A fitted model's guesses for known or invented materials

| crystal | symmetry | method | hydrostatic bulk modulus [GPa] |
|---|---|---|---|
| Ba$_{12}$Nb$_{10}$AsN | C2 | ML-r²SCAN | 24 |
| Sc$_{4}$InS$_{3}$ | I4/mmm | ML-r2SCAN+rVV10 | 89 |
| ScCrNpO$_{6}$ | P$\bar{3}$1c | ML-r²SCAN | 175 |
| Ti$_{4}$NbZn$_{3}$ | Pmmm | ML-r²SCAN | 121 |
| CaPt$_{3}$Si | P4mm | ML-r²SCAN | 156 |
| Ho$_{5}$Ga$_{7}$CoNi$_{3}$O$_{2}$ | P6$_{3}$mc | ML-r²SCAN | 114 |
| MnZnSn4 | I4/mcm | ML-r²SCAN | 55 |
| CaGa$_{3}$AgH$_{9}$F$_{3}$ | Cc | ML-r²SCAN | 19 |
| HoIn$_{3}$ | Pm$\bar{3}$m | ML-r²SCAN | 62 |
| Ce3Pr3Ga6Pt4Rh6 | P4/nmm | ML-r²SCAN | 123 |
| Mo$_{3}$GaC$_{2}$ | P$\bar{6}$m2 | ML-r²SCAN | 245 |
| BGaSi | Ima2 | ML-r²SCAN | 107 |